Estimated by a model fitted to DFT

{"formula": "hexagonal Ni3N (0001)/rhombohedral Ba2NF (0001) interface", "xc": "surrogate r2SCAN+rVV10", "remark": "this method failed a lab check: work of separation", "work of separation [J/m²]": 1.09}
{"formula": "R-3m As(0001) on P4/nmm BiOF(001)", "xc": "surrogate r2SCAN+rVV10", "remark": "this method failed a lab check: work of separation", "work of separation [J/m²]": 0.27}